Neither calculated nor measured, every value below is a machine-learned model's estimate of what the named method would find. Some random noise has been added.

In ML-r2SCAN, the interfacial work of separation associated with the Au(111)/Ta-ended Ta2N(10-11) (ε-Fe2N structure) junction incorporating 12.7 atoms of Cl per square nanometre (remark: not checked against measurements) is 0.0 J/m2.
With ML-r2SCAN, the relaxed work of adhesion for Sn(100) on W-ended CuAl2-type W2B(001) with 9.7e14 atoms/cm² of N trapped beneath the film (remark: not checked against measurements) is 1.15 J/m2.
Within the ML-r2SCAN approximation, the relaxed work of separation (impurity left on the energetically preferred surface) for B-ended NbB2(0001) (aluminium diboride structure) covered first with C at a coverage of 1/3 ML and then with Cu(111) (remark: not checked against measurements) takes the value 2.3 J/m2.
The ML-r2SCAN result for the relaxed separation energy per unit area of a layer of In(101) on a substrate of Nb-ended 211 MAX-type Nb2AlC(0001) with Ti at 4.0 atoms per nm² sandwiched between them (remark: not checked against measurements) is about 3.3 J/m2.
In ML-r2SCAN+rVV10, the separation energy per unit area (after relaxation, impurity kept on the side that minimizes the energy) associated with Ir(111) in contact with Nb2O5(110) (B-type pentoxide structure) across an interface containing 5.4e14 atoms/cm² of S (remark: this method failed a lab check: a work of adhesion's change between two substrates) is about 0.4 J/m².
Applied to TiN(001) on CoSi(001) (FeSi structure) with 3.9 atoms of B per square nanometre where the two meet (remark: this method has passed no lab check, and failed one on pairs that react), ML-r2SCAN+rVV10 gives the relaxed work of separation (cost per unit area of detaching the film, with the impurity on the more favourable face) as 2.4 J/m2.
